Properties predicted by machine learning:

formula	symmetry	theory	remark	result
triclinic CuMn₂O₄₉P₁₂Sn₄V₆	No. 2	ML-r2SCAN+U	-	mh 19.2 m_0
a-ZrO₂ with a crystalline Pt₃Al overlayer	-	ML-r2SCAN meta-GGA	a learned potential made the glass; this method failed a lab check	effective work function (EWF) 4.84 eV
calcium hafnate/sodium tantalate interface, (001) orientation, at the in-plane lattice constant of SrTi₀.₅Ge₀.₅O₃	-	an ML model of a dielectric-dependent hybrid+SOC	this method failed a lab check	valence band offset ΔEv (positive if lower in NaTaO₃) 0.09 eV
triclinic HfO₇SSe₃	No. 1	ML-HSE06 hybrid DFT	-	estimated band gap 3.84 eV
silicon diselenide (110) (Ibam)/scandium niobate (010) (P2/c) junction	-	ML-r2SCAN+rVV10 with HSE06 band edges	-	valence band offset ΔEv (positive if lower in ScNbO₄) 1.46 eV
LiAlAs2	Pca21	ML-r2SCAN meta-GGA	-	high-frequency dielectric constant 10.3
Sc2MgHfP4	P2/m	ML-HSE06 hybrid DFT	-	estimated band gap 0.00 eV
a-HfO₂ with a largely disordered Co₃Zr overlayer, interfacial oxygen 2 nm⁻²	-	ML-r2SCAN meta-GGA	a learned potential made the glass	unrelaxed W_sep 3.59 J/m^2